Surrogate-model predictions

tetragonal SnO, Cl atom occupying an O lattice site paired with a Cl atom occupying an O lattice site (Cl_O–Cl_O)
functional: ML-predicted HSE06
Eb for neutral pair from neutral constituents (energy released on pairing): -0.13 eV